Surrogate-model predictions for possibly hypothetical materials

Calculations on Ba2CuMn (P4/mmm) with ML-r2SCAN yield a reflectivity for light of wavelength 633 nm of 44.7 %.